Properties predicted by machine learning for real and hypothetical materials

At the ML-DFT-r2SCAN level, Bi2Au5F21 in P-1 (at 300 K) shows a specific-heat-weighted anharmonic phonon linewidth in percent of frequency of 6.11.